Surrogate-model predictions

{"compound": "HfO2", "space_group": "Pca21", "system": "substitutional Zr on the Hf site with substitutional W on the Hf site as its nearest neighbour", "method": "estimated HSE06", "binding energy for E_F pinned at the host's own trapped hole's level [eV]": 0.02}
{"compound": "wurtzite ZnO", "system": "N_O substitution paired with Y at a Zn site", "method": "estimated HSE06", "remark": "shallow levels aren't counted", "energy of the +4/+1 transition above the valence band top [eV]": 0}
{"compound": "zinc-blende GaSb", "space_group": "F-43m", "system": "complex of the Ga monovacancy and Sr occupying one Ga site at nearest-neighbour separation", "method": "ML-estimated HSE06", "energy lowering upon pairing, Sr_Ga(-1) + v_Ga(-1) + 2 h⁺ → Sr_Ga–v_Ga(0) [eV]": 0.71}
{"compound": "diamond cubic Si", "space_group": "Fd-3m", "system": "Ru on Si's site next to interstitial vanadium (V, which isn't a vacancy)", "method": "estimated HSE06", "remark": "shallow levels aren't counted", "transition level ε(0/-) measured from the VBM [eV]": 1.09}
{"compound": "ceria (CeO2)", "space_group": "Fm-3m", "system": "complex of a Fe interstitial and a Ni interstitial", "method": "ML-predicted HSE06", "binding energy (positive if they attract) (Fe_i(+2) + Ni_i(+1) → Fe_i–Ni_i(+3)) [eV]": 0.15}
{"compound": "alpha-quartz SiO2", "space_group": "P3221", "system": "Fe_Si-Na_i pair", "method": "ML-HSE06", "remark": "shallow levels aren't counted", "E(0/-2) − E_VBM [eV]": 7.31}
{"compound": "bixbyite In2O3", "system": "Hf on the In sublattice directly beside a single P atom replacing O", "method": "ML-estimated HSE06", "binding energy for Hf_In(+1) + P_O(+5) → Hf_In–P_O(+6) [eV]": -1.62}
{"compound": "wurtzite BeO", "space_group": "P63mc", "system": "nearest-neighbor pair of a hydrogen interstitial and a cadmium atom occupying a beryllium site", "method": "surrogate HSE06", "binding energy (positive if they attract) (between neutral defects) [eV]": 0.38}
{"compound": "zircon, ZrSiO4", "system": "B_Zr-Ga_Si complex", "method": "ML-HSE06", "remark": "shallow levels aren't counted", "thermodynamic charge transition level (0/-1) from the valence band [eV]": 1.26}
{"compound": "rutile GeO2", "space_group": "P42/mnm", "system": "Be on Ge's site next to Ta on Ge's site", "method": "estimated HSE06", "remark": "shallow levels aren't counted", "CBM-referenced depth of ε(0/-1) [eV]": 2.84}
{"compound": "2H-WSe2", "space_group": "P63/mmc", "system": "Sn_W-Ti_W pair", "method": "estimated HSE06", "binding energy (positive if they attract) (Fermi level at the conduction band's bottom) [eV]": -1.53}
{"compound": "diamond-cubic Ge", "system": "nearest-neighbor pair of a Li interstitial and a Mo atom occupying a Ge site", "method": "ML-predicted HSE06", "binding energy of the +1 complex [eV]": 0.31}